Values estimated by a neural network (not first-principles results).

compound & space group & case & functional & remark & charge-state transition level (+/0) referenced to the VBM [eV] \\
\hline
orthorhombic ZnP$_{2}$ & Pna2$_{1}$, No. 33 & Ge$_{P}$ center & ML-DD-RSH-CAM & further charges may be stable & 0.24 \\
SrNd2Si3O10 & P-1 & Sr on Nd's site & ML-DFT-HSE06 & further charges may be stable; 4f levels left out & 0.41 \\